Machine-learning estimates, not calculations

Q: What does ML-HSE06 give for substitutional nitrogen on the oxygen sublattice next to a vacancy on the oxygen site in ferroelectric orthorhombic HfO2?
A: The defect-pair binding energy for N_O(+5) + v_O(+2) → N_O–v_O(+7) is -0.8 eV.